| compound | symmetry | system | method | defect formation enthalpy ΔH_f [eV] |
|---|---|---|---|---|
| hexagonal Sc10Sb4N7 | P63/mmc, No. 194 | neutral N vacancy defect (VN), N-rich conditions | ML-r2SCAN | 4.3 |
| monoclinic P2Se2O9 | Cc, No. 9 | neutral O vacancy defect (VO), O-rich conditions | ML-r2SCAN | 2.2 |
| KCaCuB | Pmn21 | neutral Cu vacancy, Cu-rich | ML-r2SCAN | 0.8 |
| monoclinic TaPtTe3 | P21/m, No. 11 | neutral Pt vacancy defect (VPt), Pt-rich conditions | ML-r2SCAN | 1.2 |
| C10H15CuN3O4 | P-1 | neutral O vacancy, O-rich | ML-r2SCAN | 3.0 |
| tetragonal MoO3 (molybdenum trioxide) | P-421m, No. 113 | neutral Mo vacancy defect (VMo), Mo-rich conditions | ML-r2SCAN | 12.0 |
| Fe5RhAu2 | I4/mcm | neutral Au vacancy, Au-rich | ML-r2SCAN | 1.3 |
| Sn2AuGa | P4/mmm | neutral Ga vacancy, Ga-rich | ML-r2SCAN+rVV10 | 0.1 |
| Ga3HfN4 | P3m1 | neutral N vacancy, N-rich | ML-r2SCAN | 2.0 |
| orthorhombic NiSbAs | Pmn21, No. 31 | neutral Sb vacancy defect (VSb), Sb-rich conditions | ML-r2SCAN | 1.7 |
| Ca6GeO8 | Fm-3m | neutral O vacancy, O-rich | ML-r2SCAN | 5.7 |
| Nd3NiAlSe7 | P63 | neutral Al vacancy, Al-rich | ML-r2SCAN | 4.9 |
| tetragonal La3CrN5 | I4/mcm, No. 140 | neutral N vacancy defect (VN), N-rich conditions | ML-r2SCAN+rVV10 | 1.3 |
| trigonal W2NS2 | P-3m1, No. 164 | neutral N vacancy defect (VN), N-rich conditions | ML-r2SCAN+rVV10 | 3.0 |
| monoclinic La6Ag3Au | P21/m, No. 11 | neutral La vacancy defect (VLa), La-rich conditions | ML-r2SCAN | 1.4 |
| hexagonal MnPtP | P-62m, No. 189 | neutral Pt vacancy defect (VPt), Pt-rich conditions | ML-r2SCAN | 0.6 |